# Values estimated by a neural network for known or invented materials (not simulated directly)

crystal  space group  system  functional  remark  result
tetragonal ordered Hg₀.₄Cd₀.₆Se₀.₂S₀.₈  I4̄m2, no. 119  interstitial cadmium diffusion, ion charge: 2, path: the easiest  ML-HSE06 on a learned potential's paths  -  diffusion energy barrier 0.39 eV
Cd2(Se2O5)(SeO3)  P-1  O vacancy  ML-r2SCAN with HSE06 band edges  further charges may be stable  (0/+) level relative to the valence band maximum 2.08 eV